Output of a DFT surrogate for possibly hypothetical materials

When 6H SiC (0001)B on MnF2 (100) is calculated with ML-r2SCAN+rVV10 with HSE06 band edges, the valence-band offset (SiC minus MnF2) is 0.82 eV.
We ran ML-r2SCAN+rVV10 with HSE06 band edges on MgSiN2 (010) on BaF2 (111) and found that its valence-band offset (MgSiN2 minus BaF2) is 4.01 eV.
We ran ML-r2SCAN+rVV10 with HSE06 band edges on Pna21 BeSiN2(010) on F-43m GaAs(100) and found that its valence-band offset (BeSiN2 minus GaAs) is -2.45 eV.
We ran ML-r2SCAN+rVV10 with HSE06 band edges on Fd-3m Ge(110) on P63/mmc MoS2(0001) and found that its valence-band offset (Ge minus MoS2) is 0.80 eV.
When LaOF (100) on TmOI (001) is calculated with ML-r2SCAN+rVV10 with HSE06 band edges (remark: 4f levels left out), the valence-band offset (LaOF minus TmOI) is 0.76 eV.
When BaTe2 (112) on Ge (111) is calculated with ML-r2SCAN+rVV10 with HSE06 band edges, the valence-band offset (BaTe2 minus Ge) is -0.56 eV.
When trigonal La2O3 (0001) on TlBr (110), lattice match 2 is calculated with ML-r2SCAN+rVV10 with HSE06 band edges, the valence-band offset (La2O3 minus TlBr) is -0.81 eV.
We ran ML-r2SCAN+rVV10 with HSE06 band edges on SiC2N4 (110) on Ca3BiN (100), lattice match 2 and found that its valence-band offset (SiC2N4 minus Ca3BiN) is -3.20 eV.
We ran ML-r2SCAN+rVV10 with HSE06 band edges on GeSb2Te4 (0001) on SiO2 (100) [I-42d] and found that its valence-band offset (GeSb2Te4 minus SiO2) is 4.53 eV.
When TiO2 (110) [P4_2/mnm] on CaCO3 (21-34) is calculated with ML-r2SCAN+rVV10 with HSE06 band edges, the valence-band offset (TiO2 minus CaCO3) is 0.13 eV.
We ran ML-r2SCAN+rVV10 with HSE06 band edges on Nd2O2S (0001) on ZnGa2O4 (100) (remark: 4f levels left out) and found that its valence-band offset (Nd2O2S minus ZnGa2O4) is 1.86 eV.
When ZnF2 (101) on rhombohedral Ga2O3 (0001) is calculated with ML-r2SCAN+rVV10 with HSE06 band edges, the valence-band offset (ZnF2 minus Ga2O3) is -1.58 eV.
We ran ML-r2SCAN+rVV10 with HSE06 band edges on CdTe (110) on As2Te3 (001) and found that its valence-band offset (CdTe minus As2Te3) is -0.38 eV.
When Sb2S3 (100) on LaGaO3 (100) is calculated with ML-r2SCAN+rVV10 with HSE06 band edges, the valence-band offset (Sb2S3 minus LaGaO3) is 2.02 eV.
When P-3m1 SrMg2Sb2(0001) on Fd-3m Ge(110) is calculated with ML-r2SCAN+rVV10 with HSE06 band edges, the valence-band offset (SrMg2Sb2 minus Ge) is -0.51 eV.
When La2Si2O7 (011) on La2Si2O7 (001) is calculated with ML-r2SCAN+rVV10 with HSE06 band edges, the valence-band offset (film minus the substrate) is 0.27 eV.
We ran ML-r2SCAN+rVV10 with HSE06 band edges on CaO (100) on AgAlSe2 (101) and found that its valence-band offset (CaO minus AgAlSe2) is -0.77 eV.
When ZnTe (100) on hexagonal MoTe2 (0001) is calculated with ML-r2SCAN+rVV10 with HSE06 band edges, the valence-band offset (ZnTe minus MoTe2) is 0.59 eV.
We ran ML-r2SCAN+rVV10 with HSE06 band edges on SrBi2Ta2O9 (110) on trigonal GeO2 (10-10) and found that its valence-band offset (SrBi2Ta2O9 minus GeO2) is 1.33 eV.
We ran ML-r2SCAN+rVV10 with HSE06 band edges on As2Te3 (100) on ZnO (10-10), lattice match 2 and found that its valence-band offset (As2Te3 minus ZnO) is 1.48 eV.
We ran ML-r2SCAN+rVV10 with HSE06 band edges on SnO2 (100) on Ca4Sb2O (001) and found that its valence-band offset (SnO2 minus Ca4Sb2O) is -3.37 eV.
We ran ML-r2SCAN+rVV10 with HSE06 band edges on BaSe (100) on CaMg2Sb2 (0001), lattice match 2 and found that its valence-band offset (BaSe minus CaMg2Sb2) is -1.87 eV.
We ran ML-r2SCAN+rVV10 with HSE06 band edges on MgTiO3 (10-14) on SrCaSi (001) and found that its valence-band offset (MgTiO3 minus SrCaSi) is -4.48 eV.
When AgInSe2 (110) on HgCdTe2 (001) [zincblende (100)] is calculated with ML-r2SCAN+rVV10 with HSE06 band edges, the valence-band offset (AgInSe2 minus HgCdTe2) is -0.38 eV.
When I4122 CdAs2(100) on 4H SiC(10-10), fit 3 is calculated with ML-r2SCAN+rVV10 with HSE06 band edges, the valence-band offset (CdAs2 minus SiC) is 0.91 eV.
We ran ML-r2SCAN+rVV10 with HSE06 band edges on MgO (100) on Te3SeO8 (001) and found that its valence-band offset (MgO minus Te3SeO8) is 0.67 eV.
We ran ML-r2SCAN+rVV10 with HSE06 band edges on Ba3MgNb2O9 (01-11) on InAs (110), lattice match 2 and found that its valence-band offset (Ba3MgNb2O9 minus InAs) is -2.61 eV.
We ran ML-r2SCAN+rVV10 with HSE06 band edges on Ba2ZnN2 (001) on orthorhombic CsPbBr3 (010) and found that its valence-band offset (Ba2ZnN2 minus CsPbBr3) is 0.71 eV.
We ran ML-r2SCAN+rVV10 with HSE06 band edges on KNdS2 (0001) on WSe2 (0001), lattice match 2 (remark: 4f levels left out) and found that its valence-band offset (KNdS2 minus WSe2) is 0.85 eV.
We ran ML-r2SCAN+rVV10 with HSE06 band edges on tetragonal GeO2 (100) on InGaP2 (100) [zincblende (110)] and found that its valence-band offset (GeO2 minus InGaP2) is -2.94 eV.
When Im-3 IrAs3(110) on Pnma SrIn2O4(001) is calculated with ML-r2SCAN+rVV10 with HSE06 band edges, the valence-band offset (IrAs3 minus SrIn2O4) is 3.38 eV.
We ran ML-r2SCAN+rVV10 with HSE06 band edges on CdF2 (110) on WSe2 (0001) and found that its valence-band offset (CdF2 minus WSe2) is -3.53 eV.